Machine-learning estimates, not calculations

surrogate r²SCAN+rVV10 gives In(101) on FeAs2(001) (remark: this method failed a lab check: work of separation) a W_sep of 1.7 J/m².

surrogate r²SCAN+rVV10 gives P6322 Ni3N(11-21) on P63/mmc Cd(0001) a W_sep of 2.4 J/m².

surrogate r²SCAN+rVV10 gives Mg(0001) on CsPbCl3(100) (remark: this method failed a lab check: work of separation) a W_sep of 0.4 J/m².

surrogate r²SCAN+rVV10 gives NbSe2(0001) on Ir4Si5(001) a W_sep of 1.8 J/m².

surrogate r²SCAN+rVV10 gives AgLaOS(001) on CsPbF3(110) a W_sep of 0.6 J/m².

surrogate r²SCAN+rVV10 gives Ir3Si(110) on As2Te3(100) (remark: this method failed a lab check: work of separation) a W_sep of 2.9 J/m².

surrogate r²SCAN+rVV10 gives ZrTe5(010) on Be(0001) a W_sep of 0.3 J/m².

surrogate r²SCAN+rVV10 gives Pm-3m YZn(110) on I4/mmm NbPd3(112) a W_sep of 3.3 J/m².

surrogate r²SCAN+rVV10 predicts that PdTe2(0001) on LaOCl(001) (remark: this method failed a lab check: work of separation) has a W_sep of 0.2 J/m².

surrogate r²SCAN+rVV10 gives Ru(10-11) on Ta(110) a W_sep of 6 J/m².

surrogate r²SCAN+rVV10 gives CoPt(101) on CaTe(100) (remark: this method failed a lab check: work of separation) a W_sep of 1.4 J/m².

surrogate r²SCAN+rVV10 gives P63/mmc Tm(0001) on Fm-3m Pt(111) a W_sep of 5.5 J/m².

surrogate r²SCAN+rVV10 predicts that Re(10-10) on YF3(010) (remark: this method failed a lab check: work of separation) has a W_sep of 0.5 J/m².

surrogate r²SCAN+rVV10 gives an AgMg(110)/Bi2O3(010) stack (remark: this method failed a lab check: a work of adhesion's change between two substrates) a W_sep of 0.8 J/m².

surrogate r²SCAN+rVV10 gives InS(010) on Cu2S(102) a W_sep of 0.6 J/m².

surrogate r²SCAN+rVV10 gives Pm-3m VIr3(100) on P63/mmc Tm(10-10) a W_sep of 4.9 J/m².

surrogate r²SCAN+rVV10 gives Ni3Se2(01-12) on CoGa(110) a W_sep of 1.6 J/m².

surrogate r²SCAN+rVV10 gives R-3m Bi2Se3(0001) on Fm-3m BaF2(111) a W_sep of 0.3 J/m².

surrogate r²SCAN+rVV10 predicts that FeAl6(001) on NbTe2(20-1) has a W_sep of 0.8 J/m².

surrogate r²SCAN+rVV10 gives Ta2Se3(10-1) on InTaO4(010) (remark: this method failed a lab check: work of separation) a W_sep of 0.4 J/m².

surrogate r²SCAN+rVV10 gives Cu2GeTe3(101) on Tc(0001) a W_sep of 2.4 J/m².

surrogate r²SCAN+rVV10 predicts that Ba(110) on N-ended TaN(0001) (tungsten carbide structure) (remark: this method has passed no lab check, and failed one on pairs that react) has a W_sep of 3.6 J/m².

surrogate r²SCAN+rVV10 gives Pt2Si3(0001) on ThOS(001) (remark: this method failed a lab check: work of separation) a W_sep of 1.1 J/m².

surrogate r²SCAN+rVV10 predicts that MoC(11-20) on ScAl3(110) has a W_sep of 3.2 J/m².